Surrogate-model predictions

When substitutional Zn on the Ga sublattice beside Mn at a Ga site in wurtzite GaN (space group P63mc) is calculated with estimated HSE06, the binding energy (positive if they attract) (between neutral defects) is 1.19 eV. When As on Si's site next to Pd on Si's site in silicon is calculated with ML-estimated HSE06, the association energy for As_Si(+1) + Pd_Si(-1) → As_Si–Pd_Si(0) is 0.77 eV. We ran ML-predicted HSE06 on the Nb_Hf-Zr_Hf complex in monoclinic HfO2 and found that its energy lowering upon pairing, Nb_Hf(0) + Zr_Hf(0) → Nb_Hf–Zr_Hf(0) is 0 eV. When Be on Hf's site next to Y on Hf's site in HfZrO4 (space group Pc) (an ordered alloy) is calculated with estimated HSE06, the neutral complex dissociation energy is 1.43 eV. When substitutional Ga on the Si site and the N_i defect on neighbouring sites in 4H-SiC is calculated with ML-estimated HSE06, the binding energy associated with Ga_Si(0) + N_i(+2) → Ga_Si–N_i(+2) is 1.15 eV. When an As atom occupying an In site next to Ga substituting for In in c-In2O3 is calculated with surrogate HSE06, the pair binding energy (As_In(0) + Ga_In(0) → As_In–Ga_In(0)) is 0.09 eV. When the Li_Al-F_i pair in θ-Al2O3 is calculated with ML-HSE06, the binding energy of the complex formed via Li_Al(-1) + F_i(0) → Li_Al–F_i(-1) is 1.5 eV. We ran surrogate HSE06 on a complex of a Sr_Si substitution and a Cr interstitial in α-quartz SiO2 and found that its binding energy of the neutral pair is 6.01 eV. When H at an interstitial site next to a single C interstitial in germanium is calculated with ML-HSE06, the energy lowering upon pairing, C_i(0) + H_i(+1) → C_i–H_i(+1) is 1.91 eV.